Estimated by a model fitted to DFT

NiSi (001) grown on Li (111) by surrogate r2SCAN+rVV10 -> interfacial work of separation 2.48 J/m2
TiRu (100) grown on Te (10-10) by surrogate r2SCAN+rVV10 (remark: this method failed a lab check: work of separation) -> interfacial work of separation 3.15 J/m2